Q: What does ML-r2SCAN give for Cu4ScTe4 [I-42m]?
A: The ρλ figure of merit along the worst transport axis is 31.5 ×10⁻¹⁶ Ω m².

Task: estimate the ML-r2SCAN result for tetragonal Bi₅Fe₉O₅ [P4/n].
Answer: ρλ figure of merit along the worst transport axis 98 ×10⁻¹⁶ Ω m²

Q: What does ML-r2SCAN give for rhombohedral GaNi₁₆Zr₂ [R3m]?
A: The ρλ figure of merit along the worst transport axis is 19.3 ×10⁻¹⁶ Ω m².

Task: estimate the ML-r2SCAN result for orthorhombic C₂Hf₉O₂Pr₄Zr₃ [Cmmm].
Answer: ρλ figure of merit along the worst transport axis 32.8 ×10⁻¹⁶ Ω m²

Q: What does ML-r2SCAN give for Mg3InGeIrRu15 [P2221]?
A: The ρλ figure of merit along the worst transport axis is 26.8 ×10⁻¹⁶ Ω m².

Task: estimate the ML-r2SCAN result for tetragonal InNiTa₂ [I4̄].
Answer: ρλ figure of merit along the worst transport axis 28.1 ×10⁻¹⁶ Ω m²

Task: estimate the ML-r2SCAN result for trigonal AcB₄Y [P3̄m1].
Answer: ρλ figure of merit along the worst transport axis 18.5 ×10⁻¹⁶ Ω m²

Task: estimate the ML-r2SCAN result for hexagonal MoRu₆V [P6̄m2].
Answer: ρλ figure of merit along the worst transport axis 9.0 ×10⁻¹⁶ Ω m²

Q: What does ML-r2SCAN give for monoclinic Ga₃Ni₁₉PdSi₃ [P2₁/c]?
A: The ρλ figure of merit along the worst transport axis is 23.4 ×10⁻¹⁶ Ω m².

Q: What does ML-r2SCAN give for orthorhombic Mg₅Pt₆Zn [Immm]?
A: The ρλ figure of merit along the worst transport axis is 16.5 ×10⁻¹⁶ Ω m².

Q: What does ML-r2SCAN give for Ba21La4Cu4Sb9O16 [P-3m1]?
A: The ρλ figure of merit along the worst transport axis is 679 ×10⁻¹⁶ Ω m².

Task: estimate the ML-r2SCAN result for CoPt3 [C2/m].
Answer: ρλ figure of merit along the worst transport axis 11.6 ×10⁻¹⁶ Ω m²

Q: What does ML-r2SCAN give for hexagonal BaGaSi [P6₃/mmc]?
A: The ρλ figure of merit along the worst transport axis is 47.3 ×10⁻¹⁶ Ω m².

Task: estimate the ML-r2SCAN result for tetragonal Fe₃Mn₂Zn [P4/mmm].
Answer: ρλ figure of merit along the worst transport axis 36.7 ×10⁻¹⁶ Ω m²

Task: estimate the ML-r2SCAN result for orthorhombic Au₃Ga₄Ge₂Zn₃ [Cmc2₁].
Answer: ρλ figure of merit along the worst transport axis 39.5 ×10⁻¹⁶ Ω m²

Q: What does ML-r2SCAN give for tetragonal Pd₄Se₂Sr [P4₂/mnm]?
A: The ρλ figure of merit along the worst transport axis is 30.5 ×10⁻¹⁶ Ω m².

Task: estimate the ML-r2SCAN result for orthorhombic BC₃Gd₃ [Cmcm].
Answer: ρλ figure of merit along the worst transport axis 180 ×10⁻¹⁶ Ω m²

Q: What does ML-r2SCAN+rVV10 give for tetragonal Ag₄AsSb₃Sr₂ [P4̄m2]?
A: The ρλ figure of merit along the worst transport axis is 118 ×10⁻¹⁶ Ω m².

Q: What does ML-r2SCAN give for Sc4PTeSe2 [P63/mmc]?
A: The ρλ figure of merit along the worst transport axis is 68 ×10⁻¹⁶ Ω m².

Task: estimate the ML-r2SCAN result for Ni6Ag5In [P2/m].
Answer: ρλ figure of merit along the worst transport axis 13.3 ×10⁻¹⁶ Ω m²

Q: What does ML-r2SCAN give for Hf2GaCu2 [Amm2]?
A: The ρλ figure of merit along the worst transport axis is 32.1 ×10⁻¹⁶ Ω m².

Q: What does ML-r2SCAN give for orthorhombic Au₈Ga₆Ge₃Pd₂Y₄ [Cmmm]?
A: The ρλ figure of merit along the worst transport axis is 29.4 ×10⁻¹⁶ Ω m².

Q: What does ML-r2SCAN give for orthorhombic Ag₂SnSr₂ [Immm]?
A: The ρλ figure of merit along the worst transport axis is 91 ×10⁻¹⁶ Ω m².

Task: estimate the ML-r2SCAN result for orthorhombic Mg₆TiZn₅ [Cmmm].
Answer: ρλ figure of merit along the worst transport axis 23.7 ×10⁻¹⁶ Ω m²